Estimated by a model fitted to DFT

Compound & Theory & Remark & Work of separation [J/m²] \\
\hline
Fd-3m LaNi2(100) on P42/mnm RuO2(110) & ML-predicted r2SCAN+rVV10 & - & 3.81 \\
cubic Co2MnSi(111)/rhombohedral TlErS2(0001) stack & ML-predicted r2SCAN+rVV10 & this method failed a lab check: work of separation & 1.13 \\
tetragonal CdZnTe2(100) [zincblende (110)]/cubic SiC2N4(100) stack & ML-predicted r2SCAN+rVV10 & - & 1.01 \\
cubic Ca(111)/tetragonal Ta3B2(110) stack & ML-predicted r2SCAN+rVV10 & - & 2.66 \\
P6/mmm AlB2(10-12) on Imma BaAg2(112) & ML-predicted r2SCAN+rVV10 & - & 1.82 \\
hexagonal Nb3Se4(10-10)/cubic FeCo(110) stack & ML-predicted r2SCAN+rVV10 & - & 1.96 \\
orthorhombic MoO3(100)/orthorhombic SrV2O6(001) stack & ML-predicted r2SCAN+rVV10 & - & 0.19 \\
tetragonal ZnP2(001)/ferroelectric orthorhombic ZrO2(110) stack & ML-predicted r2SCAN+rVV10 & - & 1.2 \\
I4/mmm BaO2(001) on R-3m NaInS2(10-14) & ML-predicted r2SCAN+rVV10 & - & 0.78 \\
tetragonal FeNi(001)/tetragonal Ba2OTe(001) stack & ML-predicted r2SCAN+rVV10 & this method failed a lab check: work of separation & 0.63 \\
P63/m Ti3Se4(10-10) on P-3m1 PtSe2(0001) & ML-predicted r2SCAN+rVV10 & - & 0.93 \\
tetragonal MoO2(001)/cubic Mo3Ge(100) stack & ML-predicted r2SCAN+rVV10 & - & 3.36 \\
P63/mmc Sr(0001) on Pm-3m Sc3InN(111) & ML-predicted r2SCAN+rVV10 & - & 1.73 \\
P42/mnm IrO2(110) on I-4 ZnIn2Te4(001) & ML-predicted r2SCAN+rVV10 & this method failed a lab check: work of separation & 1.38 \\
marcasite-type CuSe2(001)/face-centered cubic Ni(111) stack & ML-predicted r2SCAN+rVV10 & - & 2.66 \\
fcc Co(111)/C49 ZrSi2(021) stack & ML-predicted r2SCAN+rVV10 & - & 3.5 \\
fcc Pt(110)/orthorhombic Pd2B(110) stack & ML-predicted r2SCAN+rVV10 & - & 3.36 \\
cubic TiN(100)/cubic BN(100) stack & ML-predicted r2SCAN+rVV10 & this method failed a lab check: work of separation & 2.01 \\
cubic NiAl(110)/cubic SrCl2(110) stack & ML-predicted r2SCAN+rVV10 & this method failed a lab check: work of separation & 0.38 \\
P-6m2 MoP(10-11) on Pnma BaBr2(001) & ML-predicted r2SCAN+rVV10 & this method failed a lab check: work of separation & 0.83 \\
L10 NbIr(110)/orthorhombic Sb2Se3(101) stack & ML-predicted r2SCAN+rVV10 & this method failed a lab check: work of separation & 2.28 \\
rhombohedral Sr2NBr(0001)/monoclinic PrNbO4(22-1) stack & ML-predicted r2SCAN+rVV10 & - & 0.61 \\
hexagonal SrAg5(0001)/rhombohedral Ti2O3(0001) stack & ML-predicted r2SCAN+rVV10 & - & 1.53 \\
tetragonal CuInSe2(110)/tetragonal CdGeAs2(110) stack & ML-predicted r2SCAN+rVV10 & - & 1.18 \\